Surrogate-model predictions

ML-estimated r²SCAN+rVV10 predicts that CuAl2 (101) (I4/mcm)/Mo (111) (Im-3m) has a work per unit area to separate the interface into two free surfaces of 4.1 J/m².

ML-estimated r²SCAN+rVV10 gives Rb2HgO2 (001) (I4/mmm)/PrN (100) (Fm-3m) a work per unit area to separate the interface into two free surfaces of 0.36 J/m².

ML-estimated r²SCAN+rVV10 gives NbGa3 (112) (I4/mmm)/SrSn2As2 (0001) (R-3m) a work per unit area to separate the interface into two free surfaces of 1.17 J/m².

ML-estimated r²SCAN+rVV10 gives Fddd TiSi2(001) on P3221 SiO2(10-10) (remark: this method failed a lab check: work of separation) a work per unit area to separate the interface into two free surfaces of 2.51 J/m².